Crystal; Functional; Remark; Mass per unit volume [g/cm³]
Si44As21Sb35 glass (at.%); ML-r2SCAN+rVV10; a learned potential made the glass; 4.6
Si0.77B0.12Al0.11O1.32N0.37 glass; ML-r2SCAN+rVV10; a learned potential made the glass; 2.4